Estimates, from a fitted model

copper aluminum yttrium telluride (CuAl$_{0.16}$Y$_{0.84}$Te$_{2}$) / ML-estimated total thermal conductivity / 0.389 W/m·K